Surrogate-model predictions

polar orthorhombic HfO2 in Pca2_1, migration of the phosphorus interstitial, q = +3
functional: surrogate HSE06
migration barrier: 1.46 eV

zinc blende AsB in F-43m, migration of the platinum interstitial, q = 0
functional: ML-estimated r2SCAN
migration barrier: 1.3 eV

wurtzite GaN in P6_3mc, gallium-vacancy-assisted migration of gallium-site cadmium, q = -4
functional: surrogate HSE06
migration barrier: 2.27 eV

zircon-type O4SiZr in I4_1/amd, migration of the germanium interstitial, q = 0
functional: ML-HSE06
migration barrier: 0.39 eV

wurtzite BeO in P6_3mc, beryllium-vacancy-assisted migration of beryllium-site copper, q = -2
functional: ML-estimated HSE06
migration barrier: 1.93 eV

Ge in Fd-3m, Sb migration by the vacancy mechanism, diamond-cubic, on Ge's site, paired with a vacancy of Ge, charge +1
functional: ML-estimated r2SCAN
migration barrier: 0.99 eV

zinc blende TeZn in F-43m, migration of the nitrogen interstitial, q = +1
functional: estimated HSE06
migration barrier: 0.92 eV

fluorite-type NiSi2 in Fm-3m, nickel-vacancy-assisted migration of nickel-site silver
functional: ML-r2SCAN
migration barrier: 3.71 eV